Surrogate-model predictions

ML-predicted HSE06 run on α-Al2O3, extra, interstitial Na atom beside S in place of one O atom (remark: shallow levels aren't counted) finished: +3/+2 level, VBM-referenced = 1.27 eV
surrogate HSE06 run on 2H-AlN, As on N's site next to S on N's site finished: E_B (neutral) = 0.08 eV
ML-predicted HSE06 run on polar orthorhombic HfO2 (Pca21), Be on Hf's site next to P on O's site (remark: shallow levels aren't counted) finished: ε(-1/-3) − E_V = 3.37 eV
ML-estimated r2SCAN run on SiC, 0 state of Sn on the Si site paired with a Si vacancy, 3C finished: hopping barrier for long-range diffusion = 5.61 eV
surrogate HSE06 run on hexagonal GaN, Ge_Ga-Mn_Ga complex finished: association energy for Ge_Ga(+1) + Mn_Ga(-1) → Ge_Ga–Mn_Ga(0) = 0.52 eV